Machine-learning estimates, not calculations

## Fm-3m Cs2TeBr6(111) on P3121 BaZnO2(10-10)
surrogate r²SCAN+rVV10 results
work of separation (WoS): 0.41 J/m2

## Nb (110) bonded to CuAl2-type Ni2B (112)
surrogate r²SCAN+rVV10 results
remark: this method has passed no lab check, and failed one on pairs that react
interfacial cleavage energy: 4.66 J/m2

## TiN (100)/TaAs2 (20-1) stack
surrogate r²SCAN+rVV10 results
work of separation (WoS): 1.32 J/m2

## Fm-3m Ir(110) on P21/c LaVO4(010)
surrogate r²SCAN+rVV10 results
remark: this method failed a lab check: work of separation
work of separation (WoS): 1.24 J/m2

## P63/mmc Tc(10-10) on Pbcn Mo2C(101)
surrogate r²SCAN+rVV10 results
work of separation (WoS): 4.75 J/m2

## RuO2 (100)/Ir (100) stack
surrogate r²SCAN+rVV10 results
work of separation (WoS): 2.82 J/m2

## V3Sb (110)/YbPd (110) stack
surrogate r²SCAN+rVV10 results
work of separation (WoS): 3.12 J/m2

## P21/m Nb2Se3(10-1) on P6/mmm LaZn5(11-21)
surrogate r²SCAN+rVV10 results
work of separation (WoS): 1.08 J/m2

## ferroelectric orthorhombic ZrO2 (100)/TeO3 (01-12) stack
surrogate r²SCAN+rVV10 results
work of separation (WoS): 2.74 J/m2

## Na (110)/AcH2 (111) stack
surrogate r²SCAN+rVV10 results
work of separation (WoS): 0.6 J/m2

## TiTc (100)/Y4C5 (100) stack
surrogate r²SCAN+rVV10 results
work of separation (WoS): 2.36 J/m2

## Dy (10-10)/Co2FeAl (100) stack
surrogate r²SCAN+rVV10 results
work of separation (WoS): 3.61 J/m2

## Fm-3m Li2Se(110) on Pm-3m CsCl(110)
surrogate r²SCAN+rVV10 results
work of separation (WoS): 0.43 J/m2

## Mo (110)/Mo2N (001) stack
surrogate r²SCAN+rVV10 results
work of separation (WoS): 4.23 J/m2

## Hf (10-11)/CoF2 (101) stack
surrogate r²SCAN+rVV10 results
remark: this method failed a lab check: work of separation
work of separation (WoS): 3.08 J/m2

## AlF3 (10-11)/RhF3 (0001) stack
surrogate r²SCAN+rVV10 results
work of separation (WoS): 1.07 J/m2

## Co2FeAl (110)/PrHg (100) stack
surrogate r²SCAN+rVV10 results
work of separation (WoS): 3.16 J/m2

## SrNbO3 (100)/NbO (110) stack
surrogate r²SCAN+rVV10 results
work of separation (WoS): 2.62 J/m2

## InTe (110)/AgInSe2 (101) stack
surrogate r²SCAN+rVV10 results
remark: this method failed a lab check: work of separation
work of separation (WoS): 0.5 J/m2

## Ca4Al6O13 (100)/Sr3Ti2O7 (001) stack
surrogate r²SCAN+rVV10 results
work of separation (WoS): 1.34 J/m2

## Ag5SbS4 (110)/Bi2Se3 (0001) stack
surrogate r²SCAN+rVV10 results
work of separation (WoS): 0.26 J/m2

## NbSi2 (10-10)/PtCoO2 (0001) stack
surrogate r²SCAN+rVV10 results
work of separation (WoS): 5.94 J/m2

## Pb (001) bonded to Si-terminated X1 oxyorthosilicate-type La2SiO5 (010)
surrogate r²SCAN+rVV10 results
remark: this method failed a lab check: a work of adhesion's change between two substrates
interfacial cleavage energy: 0.41 J/m2

## PdCoO2 (0001)/β-W (110) stack
surrogate r²SCAN+rVV10 results
work of separation (WoS): 5.89 J/m2

## MoSi2 (001)/Ir2P (110) stack
surrogate r²SCAN+rVV10 results
work of separation (WoS): 3.78 J/m2

## TaTe2 (20-1)/MgI2 (0001) stack
surrogate r²SCAN+rVV10 results
remark: this method failed a lab check: work of separation
work of separation (WoS): 0.21 J/m2

## R-3c LaAlO3(0001) on P63mc GaN(10-10)
surrogate r²SCAN+rVV10 results
work of separation (WoS): 1.5 J/m2

## ZrTe5 (010)/Cs2S3 (110) stack
surrogate r²SCAN+rVV10 results
remark: this method failed a lab check: work of separation
work of separation (WoS): 0.23 J/m2

## NiSb2 (110)/ThNi2 (10-11) stack
surrogate r²SCAN+rVV10 results
work of separation (WoS): 2.65 J/m2

## V3B4 (001)/PtSb (10-10) stack
surrogate r²SCAN+rVV10 results
work of separation (WoS): 2.85 J/m2

## I4/mmm Gd2BiO2(101) on I4/mmm TiGa3(001)
surrogate r²SCAN+rVV10 results
work of separation (WoS): 1.71 J/m2

## Pt2Si3 (0001)/Hf3AlN (001) stack
surrogate r²SCAN+rVV10 results
work of separation (WoS): 3.47 J/m2